Estimates for ideal, clean interfaces

| Crystal | Theory | Remark | Ideal work of separation [J/m²] |
|---|---|---|---|
| pyrochlore Bi2Ir2O7(111) deposited on cubic Ir(111) | surrogate r²SCAN+rVV10 | - | 2.77 |
| tetragonal BaNb4O6(001) deposited on cubic MgS(100) | surrogate r²SCAN+rVV10 | this method failed a lab check: work of separation | 0.69 |